At the ML-DFT (r2SCAN) level, Ca3Ni2P3 (Cmcm) shows a plasma energy of 2.42 eV.
According to ML-DFT (r2SCAN), monoclinic FeCrP$_{6}$ (C2/m) has a bulk modulus K of 141 GPa.
At the ML-DFT (r2SCAN) level, dilute-limit V incorporation in hexagonal Ti (P6$_{3}$/mmc) shows a ΔH$_{sol}$ (elemental solute reference) of 0.46 eV.
According to ML-r2SCAN+rVV10, Mo4AsP2O (Cmcm) has a plasma energy of 3.06 eV.
According to ML-DFT (r2SCAN), a neutral Gd vacancy in Gd2O3 (Pbcn) (Gd-rich) has an E$_{f}$ of 12.97 eV.
At the ML-DFT (r2SCAN) level, Ta2RuPd (P4/mmm) shows a bulk modulus K of 245 GPa.
According to ML-r2SCAN+rVV10, the Sr-terminated strontium hafnate (101)–titanium nitride (001) interface (remark: this method failed a lab check) has an interfacial work of separation of 1.04 J/m².
At the ML-r2SCAN with HSE06 band edges level, a N substitutional on Se (N$_{Se}$) in monoclinic Al$_{2}$Se$_{3}$ (Cc) (remark: further charges may be stable) shows a (0/-1) CTL above the VBM of 0.46 eV.
At the ML-DFT (r2SCAN) level, LiBaScWO6 (F-43m) shows a bulk modulus K of 136 GPa.
At the ML-r2SCAN+rVV10 level, a praseodymium niobate (010) [C2/c]/cesium oxide (0001) [R$\bar{3}$m] stack (remark: this method failed a lab check) shows an interfacial work of separation of 0.32 J/m².
At the ML-r2SCAN+rVV10 with HSE06 band edges level, a H interstitial defect (H$_{i}$) in rhombohedral MgBeSe$_{2}$ (R3m) (in the growth limit that most favours this defect) (remark: further charges may be stable) shows a midgap formation energy of 1.56 eV.
At the ML model of a dielectric-dependent hybrid+SOC level, the interface of Ba$_{x}$Pb$_{1-x}$HfO$_{3}$ (x = 0.5) with La$_{x}$Bi$_{1-x}$ScO$_{3}$ (x = 0.5) on Ba$_{0.5}$Pb$_{0.5}$Zr$_{0.5}$Sn$_{0.5}$O$_{3}$(001) (remark: this method failed a lab check) shows a conduction-band edge of La$_{0.5}$Bi$_{0.5}$ScO$_{3}$ above that of Ba$_{0.5}$Pb$_{0.5}$HfO$_{3}$ of -0.34 eV.
According to ML-DFT (r2SCAN), a dilute Cu solute in W (Pm-3n) has a ΔH$_{sol}$ (elemental solute reference) of 1.23 eV.
According to ML-hybrid DFT (HSE06), tetragonal Pb$_{12}$Ti$_{11}$TcO$_{36}$ (P4mm) has a predicted band gap E$_{g}$ of 2.54 eV.
At the ML-hybrid DFT (HSE06) level, monoclinic Cs$_{3}$SbRuWAu$_{3}$ (Cm) shows a predicted band gap E$_{g}$ of 0.22 eV.
According to ML-r2SCAN+rVV10 with HSE06 band edges, a Mo$_{3}$Ga(110) [Pm$\bar{3}$n] contact to lithium fluoride (100) [Fm$\bar{3}$m] (remark: this method failed a lab check) has a Schottky barrier to the conduction band of 4.72 eV.
According to ML-r2SCAN+rVV10, a Ba$_{2}$ZrO$_{4}$(001) [I4/mmm]/gallium oxide (10$\bar{1}$1) [R$\bar{3}$c] stack, fit 2 (remark: this method failed a lab check) has an interfacial work of separation of 1.18 J/m².
According to ML-DFT (r2SCAN), AcLaAgAuO4 (P-4n2) has a high-frequency dielectric constant ε$_{∞}$ (r2SCAN) of 4.94.
At the ML-r2SCAN+rVV10 level, ML indium monoselenide/tantalum nitride (100) shows an unrelaxed interfacial cleavage energy of 2.59 J/m².
At the ML-r2SCAN with HSE06 band edges level, a vacancy on the Ge sublattice (V$_{Ge}$) in tetragonal Ca$_{2}$Mg$_{2}$GeSi (P4mm) (remark: further charges may be stable) shows a (+1/0) CTL above the VBM of 0.45 eV.
According to ML-r2SCAN+rVV10, C2/m NbTe2(20-1) on Fm-3m NiO(100) (remark: this method failed a lab check) has an interfacial work of separation of 0.61 J/m².
At the ML-r2SCAN with HSE06 band edges level, a F substitutional on O (F$_{O}$) in cubic Ca$_{3}$GeO (Pm$\bar{3}$m) (in the growth limit that most favours this defect) (remark: further charges may be stable) shows a midgap formation energy of 0.49 eV.
At the ML-HSE06+SOC level, the interface of Ge$_{1-x}$Sn$_{x}$ (x = 0.125) with Si$_{1-x}$Ge$_{x}$ (x = 0.9375) on Si$_{0.59}$Ge$_{0.41}$(001) (remark: this method failed a lab check) shows a valence-band edge of Ge$_{0.875}$Sn$_{0.125}$ above that of Si$_{0.0625}$Ge$_{0.9375}$ of 0.32 eV.
At the ML-DFT (r2SCAN) level, cubic CdY$_{2}$S$_{4}$ (Fd$\bar{3}$m) (remark: without LO-TO splitting) shows a maximum zone-center phonon frequency (no LO-TO splitting) of 334 1/cm.
At the ML-hybrid DFT (HSE06) level, Sr8Ga6Sn4Ge3Bi13 (I-42d) shows a predicted band gap E$_{g}$ of 0.00 eV.
According to ML-r2SCAN with HSE06 band edges, NbIr on 3C-SiC(001) (remark: this method failed a lab check) has a Schottky barrier to the conduction band of 0.64 eV.
At the ML-DFT (r2SCAN) level, amorphous Ca67Ti22W11 (remark: a learned potential made the glass) shows a density ρ of 2.67 g/cm3.
At the ML-DFT (r2SCAN) level, a neutral N vacancy in Ca3Al22N24 (P-3m1) (N-rich) shows an E$_{f}$ of 4.56 eV.
According to ML-DFT (r2SCAN), orthorhombic W$_{3}$Sn$_{2}$ (Pmma) has an enthalpy of formation of 0.18 eV atom⁻¹.
According to ML-hybrid DFT (HSE06), the (01-12) surface of LuNiO2 (R-3m) (from the bulk band edges) has an ionization potential (IP) of 4.86 eV.
According to ML-r2SCAN+rVV10, glassy Hf$_{0.74}$Ti$_{0.26}$O$_{0.53}$N$_{0.98}$ (remark: a learned potential made the glass) has a modulus of elasticity in tension of 166 GPa.
At the ML-r2SCAN+rVV10 with HSE06 band edges level, an In substitutional on Cd (In$_{Cd}$) in rhombohedral MgCd$_{4}$S$_{5}$ (R3m) (in the growth limit that most favours this defect) (remark: further charges may be stable) shows a midgap formation energy of -0.53 eV.